Task: estimate the ML-r2SCAN+rVV10 result for the ZrN(100)–antimonene monolayer interface.
Answer: W_ad (unrelaxed) 1.41 J/m²

Q: What does ML-r2SCAN+rVV10 give for the Ti3C2Cl2–Bi2Se3 monolayer interface?
A: The W_ad (unrelaxed) is 0.23 J/m².

Q: What does ML-r2SCAN+rVV10 give for the Pt(111)–MoS2 monolayer interface?
A: The W_ad (unrelaxed) is 1.22 J/m².

Task: estimate the ML-r2SCAN+rVV10 result for the Re(0001)–BiOBr monolayer interface.
Answer: W_ad (unrelaxed) 0.57 J/m²

Q: What does ML-r2SCAN+rVV10 give for the Y(0001)–GaS monolayer interface?
A: The W_ad (unrelaxed) is 5.50 J/m².

Q: What does ML-r2SCAN+rVV10 give for monolayer SnO on Os(0001)?
A: The W_ad (unrelaxed) is 1.99 J/m².

Task: estimate the ML-r2SCAN+rVV10 result for the PtTe–GeSe monolayer interface.
Answer: W_ad (unrelaxed) 0.39 J/m²

Q: What does ML-r2SCAN+rVV10 give for the W(110)–PbI2 monolayer interface?
A: The W_ad (unrelaxed) is 2.02 J/m².